# ML estimates

ML-r²SCAN+rVV10 predicts that ThS3 (P21/m) has a θ_Debye of 208 K.
ML-r2SCAN gives Mg6Al5Zn5 intermetallic (I4/mmm) a visible light transmittance of a 10 nm film of 12 %.
ML-r²SCAN+U and HSE06 predicts that RbMoO(PO4)I (P4/nmm) has a refractive index of 1.8.
ML-r2SCAN gives sodium triniobate (Ibam) a single-crystal elastic constant C12 of 149 GPa.